Q: What does ML-r2SCAN meta-GGA give for ZnGa₂Sc₄ [R3̄m]?
A: The reflectance (dip in reflectance) is 42.7 %.

Task: estimate the ML-r²SCAN with HSE06 band edges result for a trichromium silicide contact to diamond(110) (remark: this method failed a lab check).
Answer: hole barrier 1.12 eV